Learned estimates of DFT results for possibly hypothetical materials:

[ML-DD-RSH-CAM] AgScSe2 (space group P-3m1), Hf on Sc's site (remark: further charges may be stable): transition level above valence band (+1/0) = 1.60 eV
[ML-r2SCAN+rVV10 with HSE06 band edges] AlN(11-20)/Ag2O3(010) interface: valence offset (film less substrate) = 0.12 eV
[ML-r2SCAN meta-GGA] Pt13Ir2(0 1 1) slab (space group P-1): surface energy = 1.95 J/m2
[ML-r2SCAN+rVV10] TiAl(101)/quartz-structured SiO2(0001) interface (remark: this method failed a lab check): work of separation = 0.23 J/m²